Sc3InN (scandium indium nitride) in Pm-3m; ML-r2SCAN; resistivity at 300 K 21 μΩ cm
YNiAlSi in P2/m; ML-r2SCAN; resistivity at 300 K 20 μΩ cm
Mn9In4As3C5 in P4mm; ML-r2SCAN; resistivity at 300 K 61 μΩ cm
Fe2Co intermetallic in I4/mcm; ML-PBEsol + spin-orbit coupling; resistivity at 300 K 4.4 μΩ cm
Hf6Nb4In3Sn2C5 in R3m; ML-PBEsol + spin-orbit coupling; resistivity at 300 K 23 μΩ cm
Mg3Zn2As4 in Pmma; ML-PBEsol; resistivity at 300 K 60 μΩ cm
CaGaIn intermetallic in Fmmm; ML-r2SCAN; resistivity at 300 K 29 μΩ cm
WGa2 intermetallic in Fm-3m; ML-r2SCAN; resistivity at 300 K 32 μΩ cm
dihafnium nitride (Hf2N) in P-3m1; ML-r2SCAN; resistivity at 300 K 41 μΩ cm
ZrMgS in Pmmn; ML-r2SCAN; resistivity at 300 K 38 μΩ cm
Hf2Au2Al intermetallic in P-1; ML-PBEsol; resistivity at 300 K 64 μΩ cm
La2IrPt4Rh in P-1; ML-r2SCAN; resistivity at 300 K 59 μΩ cm